Approximate values from a learned model for real and hypothetical materials (not simulated directly):

1. nickel germanide (Ni2Ge3) (I-42m): ML-r2SCAN √⟨v_F²⟩ 6.01 ×10⁵ m/s